- NiGeO3 (R-3, no. 148), T/K = 300: ML-r2SCAN+U lattice thermal conductivity κl in the absence of isotopic disorder 19.4 W m-1 K-1
- CoMn5O8(001) surface (I-4m2, no. 119): an ML model of the study of adsorption in HSE06+D4 (starting from r2SCAN's structures) HSE06-D4 adsorption energy of OH 0.66 eV
- TiVN2(10-14) surface (R-3m, no. 166): ML-r2SCAN+rVV10 work function φ 3.13 eV
- In0.9375Ga0.0625As0.9375Sb0.0625/In0.0625Ga0.9375As0.3125Sb0.6875 heterostructure, strained to GaSb (110): ML-HSE06 + spin-orbit coupling (remark: this method failed a lab check) barrier height for electrons going from In0.9375Ga0.0625As0.9375Sb0.0625 to In0.0625Ga0.9375As0.3125Sb0.6875 0.47 eV